# Output of a DFT surrogate for possibly hypothetical materials

Within ML-r2SCAN, Sc2FeAl [P4/mmm] is found to have an estimated energy gap of 0.00 eV.
Within ML-r2SCAN, K2NaAgF4 [P2/m, No. 10] is found to have an average electron effective mass of 0.62 mₑ.
Within ML-r2SCAN, Ag2AlBS4 [I-4, No. 82] is found to have an E_form of -0.59 eV atom⁻¹.
Within ML-HSE06 + SOC, a Cd0.8125Zn0.1875Se/Al0.75In0.25As heterostructure, coherently strained to (001)-oriented InP (remark: this method failed a lab check) is found to have a conduction band offset ΔEc (positive if lower in the first layer) of 0.88 eV.
NaLiGd2S4 [R-3m, No. 166] was studied in ML-r²SCAN and r²SCAN+rVV10, where its static dielectric constant κ equals 16.0.
Within ML-r2SCAN, Sr2YHf2P5 [I4/mmm, No. 139] is found to have an E_form of -1.42 eV atom⁻¹.
Te2TaGa [P6_3/mmc, No. 194] was studied in ML-r2SCAN, where its K0 equals 44.9 GPa.
Within ML-r2SCAN, amorphous Ta13Sb87 (remark: a learned potential made the glass) is found to have a low-frequency dielectric constant of 30.5.
LaZr3Ti3Pd2 [P-31m, No. 162] was studied in ML-r2SCAN, where its estimated energy gap equals 0.00 eV.
Within ML-HSE06, Sr8SiTe5Br2 [P-3m1, No. 164] is found to have an estimated energy gap of 1.06 eV.
Na6(SO4)2BrF [P-43m, No. 215] was studied in ML-r2SCAN (remark: without LO-TO splitting), where its highest optical phonon frequency at Γ equals 1146 cm-1.
SnIrPdGe2 [I-4m2, No. 119] was studied in ML-r2SCAN, where its estimated energy gap equals 0.00 eV.
Within ML-r2SCAN, Pd2IrCu [P4/mmm, No. 123] is found to have an intraband plasma frequency of 5.92 eV.
The (110) facet of Cu2ZnAl [Fm-3m, No. 225] was studied in an ML model of the study of adsorption in HSE06+D4 (starting from r²SCAN's structures), where its CO adsorption energy (HSE06+D4) equals -0.79 eV.
Within ML-r²SCAN+rVV10 with HSE06 band edges, Pbcm PbO(100) on P63/mmc MoTe2(0001) is found to have a valence band offset ΔEv (positive if lower in the substrate) of -0.54 eV.
amorphous Si0.94Al0.06OxNy (N/(N+O) = 0.12) was studied in ML-HSE06 (remark: a learned potential made the glass), where its estimated gap with tail states equals 5.27 eV.
Within ML-r2SCAN, CaF2 [Fddd, No. 70] (remark: without LO-TO splitting) is found to have a highest optical phonon frequency at Γ of 421 cm-1.
Within ML-r²SCAN+rVV10, Ag2MnSnS4 [I-42m, No. 121] (remark: without LO-TO splitting) is found to have a highest optical phonon frequency at Γ of 345 cm-1.
a ZnTe0.25Se0.75/Ge heterostructure, coherently strained to (001)-oriented ZnSe0.9375Te0.0625 was studied in ML-HSE06 + SOC (remark: this method failed a lab check), where its valence band offset ΔEv (positive if lower in the second layer) equals -1.06 eV.
Al(111)/ZnWO4(010) was studied in ML-r²SCAN+rVV10 with HSE06 band edges, where its φBn equals 0.28 eV.
Within ML-r2SCAN, La3Y9Mn2Bi4 [P-62m, No. 189] is found to have an E_form of -0.55 eV atom⁻¹.
C7H14O6P2 [C2/c] was studied in ML-r²SCAN+rVV10, where its average electron effective mass equals 1.32 mₑ.
Within ML-PBEsol, CoPt [P4/nmm, No. 129] is found to have a bulk resistivity at room temperature of 4.08 micro-ohm cm.
Within ML-r2SCAN, Ti9Pt [Cmmm, No. 65] is found to have a shear modulus of 46.0 GPa.